Surrogate-model predictions

quartz (SiO2) [P3221], P at an O site paired with Re substituting for Si by ML-estimated HSE06 -> pair binding energy (P_O(+1) + Re_Si(+1) → P_O–Re_Si(+2)) 1.45 eV
sapphire (Al2O3), one Ga atom in place of a host Al atom and a single N interstitial side by side by surrogate HSE06 (remark: shallow levels aren't counted) -> ε(-1/-3) above the valence band maximum 7.72 eV
4H-SiC [P63mc], Te replacing a Si atom beside substitutional As on the C sublattice by surrogate HSE06 -> reaction energy gain for As_C(+1) + Te_Si(0) → As_C–Te_Si(+1) 0.29 eV
zinc-blende ZnSe [F-43m], Br on Se's site next to Sc on Zn's site by estimated HSE06 -> binding energy for all-neutral constituents -0.07 eV
In0.5Ga0.5As, with In and Ga in alternate (001) planes (the real alloy is mostly random), single Sr atom replacing In in the first coordination shell of the Sr-on-In substitution by ML-estimated HSE06 -> binding energy of the -2 complex -0.38 eV
wurtzite GaN, complex of a single Ge atom replacing Ga and Ta occupying one Ga site at nearest-neighbour separation by surrogate HSE06 (remark: shallow levels aren't counted) -> ε(+2/+1) referenced to the valence band edge 2.51 eV
silicon, interstitial C next to interstitial Si by surrogate HSE06 -> pair binding energy (C_i(0) + Si_i(0) → C_i–Si_i(0)) 3.27 eV
polar orthorhombic HfO2, substitutional Se on the O sublattice paired with Y on the Hf site by surrogate HSE06 -> binding energy (positive if they attract) (Se_O(+6) + Y_Hf(+1) → Se_O–Y_Hf(+7)) 1.42 eV
rock-salt MgO, Ge on Mg's site next to interstitial Cl by ML-HSE06 -> binding energy (positive if they attract) (Fermi level at the conduction band's bottom) 0.09 eV
Si2N2O [Cmc21], Mn migration by the interstitial mechanism, orthorhombic, charge +1 by estimated HSE06 -> migration barrier 0.33 eV
rutile GeO2, interstitial Cr beside Zr on the Ge site by ML-HSE06 (remark: shallow levels aren't counted) -> +2/+1 thermodynamic level (from VBM) 2.57 eV
CaF2 [Fm-3m], Sn_i in charge state +2, fluorite-type by surrogate r2SCAN -> migration energy 1.84 eV